Neural-network predictions for real and hypothetical materials

Ba$_{2}$InNbO$_{6}$ (space group Fm$\bar{3}$m), W$_{Nb}$ defect / ML-r2SCAN with HSE06 band edges (remark: further charges may be stable) / (0/-) CTL above the VBM: 4.45 eV
Na$_{3}$BP$_{2}$ (space group P2$_{1}$/c), Ni$_{Na}$ defect / ML-HSE06 hybrid DFT (remark: further charges may be stable) / (0/-) CTL above the VBM: 1.98 eV
HgCdO$_{2}$ (space group R$\bar{3}$m), Li$_{Cd}$ defect / ML-r2SCAN with HSE06 band edges (remark: further charges may be stable) / (0/-) CTL above the VBM: 0.31 eV
CsHoZnTe$_{3}$ (space group Cmcm), Mg$_{Ho}$ defect / ML-HSE06 hybrid DFT (remark: further charges may be stable; 4f levels left out) / (0/-) CTL above the VBM: 0.19 eV
Mg$_{2}$ZnSeS$_{2}$ (space group Cmc2$_{1}$), Li$_{Zn}$ defect / ML-DD-RSH-CAM (remark: further charges may be stable) / (0/-) CTL above the VBM: 1.23 eV
Mg(ClO$_{4}$)$_{2}$ (space group P2$_{1}$/c), V$_{Mg}$ defect / ML-r2SCAN with HSE06 band edges (remark: further charges may be stable) / (0/-) CTL above the VBM: 1.86 eV
LaY$_{7}$O$_{12}$ (space group C2/c), Ca$_{Y}$ defect / ML-r2SCAN with HSE06 band edges (remark: further charges may be stable) / (0/-) CTL above the VBM: 0.96 eV
Sr$_{2}$TeF$_{2}$ (space group I4/mmm), S$_{F}$ defect / ML-r2SCAN with HSE06 band edges (remark: further charges may be stable) / (0/-) CTL above the VBM: 0.30 eV
CoAs$_{2}$ (space group P2$_{1}$/c), Ga$_{As}$ defect / ML-r2SCAN with HSE06 band edges (remark: further charges may be stable) / (0/-) CTL above the VBM: 0.07 eV
Ag$_{2}$GaAlSe$_{4}$ (space group I$\bar{4}$), V$_{Ag}$ defect / ML-HSE06 hybrid DFT (remark: further charges may be stable) / (0/-) CTL above the VBM: 0.05 eV
CaH2P2O7 (space group C2/c), Na on Ca's site / ML-HSE06 hybrid DFT (remark: further charges may be stable) / (0/-) CTL above the VBM: 1.22 eV
Zn2SnSiP4 (space group I-4), Li on Zn's site / ML-r2SCAN with HSE06 band edges (remark: further charges may be stable) / (0/-) CTL above the VBM: 0.03 eV
Mg$_{2}$GeO$_{4}$ (space group Pnma), vanadium-for-Ge substitution / ML-DD-RSH-CAM (remark: further charges may be stable) / (0/-) CTL above the VBM: 5.80 eV
AgAlSeS (space group Cc), Eu$_{Al}$ defect / ML-r2SCAN with HSE06 band edges (remark: further charges may be stable) / (0/-) CTL above the VBM: 1.51 eV
PtGa$_{2}$SiS$_{6}$ (space group P4$_{2}$/m), As$_{S}$ defect / ML-HSE06 hybrid DFT (remark: further charges may be stable) / (0/-) CTL above the VBM: 1.05 eV
Ba$_{2}$CaAl$_{2}$As$_{4}$ (space group C2/m), O$_{As}$ defect / ML-r2SCAN+rVV10 with HSE06 band edges (remark: further charges may be stable) / (0/-) CTL above the VBM: 0.97 eV
Rb$_{2}$CaCd$_{2}$S$_{4}$ (space group C2/m), Sc$_{Rb}$ defect / ML-r2SCAN+rVV10 with HSE06 band edges (remark: further charges may be stable) / (0/-) CTL above the VBM: 2.87 eV
Mn2Hf3S8 (space group C2/m), Mn on Hf's site / ML-HSE06 hybrid DFT (remark: further charges may be stable) / (0/-) CTL above the VBM: 0.35 eV
ZnSiGaP (space group Cc), Al$_{Si}$ defect / ML-HSE06 hybrid DFT (remark: further charges may be stable) / (0/-) CTL above the VBM: 0.02 eV
SrSi$_{2}$GeN$_{8}$ (space group R$\bar{3}$m), Al$_{Ge}$ defect / ML-r2SCAN with HSE06 band edges (remark: further charges may be stable) / (0/-) CTL above the VBM: 0.80 eV
MgB$_{2}$C$_{2}$ (space group Cmce), Li$_{Mg}$ defect / ML-HSE06 hybrid DFT (remark: further charges may be stable) / (0/-) CTL above the VBM: 0.03 eV
AgInSe$_{2}$ (space group I$\bar{4}$2d), In$_{Se}$ defect / ML-r2SCAN with HSE06 band edges (remark: further charges may be stable) / (0/-) CTL above the VBM: 1.08 eV
CaGa2Se4 (space group Fddd), V on Ga's site / ML-HSE06 hybrid DFT (remark: further charges may be stable) / (0/-) CTL above the VBM: 2.04 eV
MgCu$_{2}$O$_{3}$ (space group Imm2), V$_{Mg}$ defect / ML-HSE06 hybrid DFT (remark: further charges may be stable) / (0/-) CTL above the VBM: 0.71 eV